Machine-learning estimates, not calculations

estimated HSE06 run on monoclinic HfO2 (P21/c), single Al atom replacing Hf and As occupying one O site on neighbouring sites finished: fixed-charge binding energy for Al_Hf(-1) + As_O(-1) → Al_Hf–As_O(-2) = 0.72 eV